{"formula": "orthorhombic ordered MgSe0.75S0.25", "sg": "#31", "case": "Al(Mg) defect, at the chemical potential limit most favorable to the defect", "xc": "ML-r2SCAN+rVV10 with HSE06 band edges", "remark": "further charges may be stable", "formation energy with the Fermi level at midgap [eV]": -0.41}
{"formula": "monoclinic CrN (11-1)", "sg": "#3", "xc": "ML-r2SCAN+rVV10", "surface energy per unit area [J/m2]": 2.35}
{"formula": "indium(101)/single-layer α-In2Se3 (tetrahedral indium down) junction", "xc": "ML-r2SCAN+rVV10", "unrelaxed work of separation W_sep [J/m2]": 0.32}
{"formula": "RbKSiTeS2", "sg": "C2/m", "xc": "ML-r2SCAN+rVV10", "average electron effective mass [m_0]": 1.01}